Learned estimates of DFT results for possibly hypothetical materials (not simulated directly):

With ML-DFT-r2SCAN, we obtain for Zn5Si2Ge8O25 [C2/c] a vibrational free energy (100 K) of 78.5 meV/atom. Calculations on Y6SbO12 [R-3] with ML-DFT-r2SCAN yield a vibrational free energy (100 K) of 57.9 meV/atom.